Estimated by a model fitted to DFT

compound & functional & remark & ideal work of separation (W$_{sep}$) [J m-2] \\
\hline
hexagonal iron monostannide (10$\bar{1}$0) on orthorhombic palladium monosilicide (011) & ML-predicted r2SCAN+rVV10 & - & 2.14 \\
cubic praseodymium hexaboride (111) on cuprite cuprous oxide (111) & ML-predicted r2SCAN+rVV10 & this method failed a lab check: work of separation & 1.97 \\
hexagonal zirconium (0001) on hexagonal lanthanum fluoride selenide (0001) & ML-predicted r2SCAN+rVV10 & this method failed a lab check: work of separation & 1.2 \\
fcc copper (111) on tetragonal lithium cyanamide (101) & ML-predicted r2SCAN+rVV10 & this method failed a lab check: work of separation & 0.56 \\
cubic scandium dodecaboride (100) on orthorhombic Ti$_6$Ge$_5$ (010) & ML-predicted r2SCAN+rVV10 & - & 3.28 \\
orthorhombic Y$_4$C$_5$ (010) on rhombohedral LiPb (10$\bar{1}$1) & ML-predicted r2SCAN+rVV10 & - & 1.48 \\
Pm-3m PdCu3(111) on Pm-3m ErMg(111) & ML-predicted r2SCAN+rVV10 & - & 3.13 \\
orthorhombic BiTi$_8$O$_7$ (010) on orthorhombic TcP$_3$ (100) & ML-predicted r2SCAN+rVV10 & this method failed a lab check: work of separation & 1.83 \\